Rough figures, taken from calculations and perturbed at random

α-Al2O3 (space group R-3c), Ti on Al's site next to Zr on Al's site | approximate HSE | association energy (positive means attraction) for (Ti_Al–Zr_Al)•• formed from Ti_Al• + Zr_Al•: -0.26 eV
c-elemental silicon, S–F complex (S_Si–Fᵢ) | approximate HSE | association energy (positive means attraction) for EF at the CBM: 1.53 eV
wurtzite zinc monoxide (space group P6₃mc, No. 186), Ag–N complex (Ag_Zn–N_O) | approximate HSE | association energy (positive means attraction) for (Ag_Zn–N_O)′ formed from Ag_Zn′ + N_O×: 0.65 eV
β-gallium sesquioxide, Be–H complex (Be_Ga–Hᵢ) | approximate HSE | association energy (positive means attraction) for Fermi level at the host's own trapped hole's level: -0.35 eV
hafnium(IV) oxide (HfO₂) (space group Pca2₁, No. 29), Sc–Zr complex (Sc_Hf–Zr_Hf) | approximate HSE | association energy (positive means attraction) for neutral pair from neutral constituents: 0.23 eV
InGaZnO4 (space group P2/m), Hf on In's site next to a vacancy of Zn, an ordered alloy | approximate HSE (remark: the host may rearrange around Hf_In–v_Zn(+1); the host may rearrange around v_Zn(0)) | association energy (positive means attraction) for (Hf_In–Vac_Zn)• formed from Hf_In• + Vac_Zn×: 0.51 eV
bixbyite diindium trioxide, Zr–F complex (Zr_In–Fᵢ) | approximate HSE (remark: F_i can rearrange into a lower defect) | association energy (positive means attraction) for neutral pair from neutral constituents: 2.59 eV
wurtzite gallium mononitride (space group P6₃mc, No. 186), Ca–vacancy complex (Ca_Ga–Vac_Ga) | approximate HSE (remark: Ca_Ga–v_Ga(-4) may not be converged; Ca_Ga–v_Ga can rearrange into a lower defect) | association energy (positive means attraction) for (Ca_Ga–Vac_Ga)′′′′ formed from Ca_Ga′ + Vac_Ga′′′: -0.94 eV
α-quartz silicon(IV) oxide, C–C complex (C_O–C_O) | approximate HSE | association energy (positive means attraction) for (C_O–C_O)× formed from C_O× + C_O×: 4.9 eV
4H-carborundum (space group P6₃mc, No. 186), Ge–vacancy complex (Ge_Si–Vac_C) | approximate HSE | association energy (positive means attraction) for (Ge_Si–Vac_C)× formed from Ge_Si× + Vac_C×: 0.61 eV
rutile GeO2 (space group P42/mnm), F on O's site next to Sb on Ge's site | approximate HSE | association energy (positive means attraction) for neutral pair from neutral constituents: -0.04 eV
ordered Hf₀.₅Zr₀.₅O₂ (space group Pc, No. 7), N–Sc complex (N_O–Sc_Hf), ordered alloy phase | approximate HSE | association energy (positive means attraction) for (N_O–Sc_Hf)′′ formed from N_O′ + Sc_Hf′: -0.56 eV
zinc blende gallium monophosphide (space group F4̄3m, No. 216), N–vacancy complex (N_P–Vac_Ga) | approximate HSE (remark: N_P–v_Ga can rearrange into a lower defect; v_Ga can rearrange into a lower defect) | association energy (positive means attraction) for EF at midgap: 0.51 eV
hexagonal lanthanum sesquioxide (space group P3̄m1, No. 164), Al–Sr complex (Al_La–Sr_La) | approximate HSE (remark: the host may rearrange around Al_La–Sr_La(+1)) | association energy (positive means attraction) for (Al_La–Sr_La)• formed from Al_La• + Sr_La×: 0.37 eV
ZB gallium monoarsenide, As–Ga complex (As_Ga–Ga_As) | approximate HSE | association energy (positive means attraction) for neutral pair from neutral constituents: 2.72 eV